Ta4TiAlO12 (Pmm2, orthorhombic) by ML-r2SCAN => E$_{form}$ (SOC) -3.10 eV atom⁻¹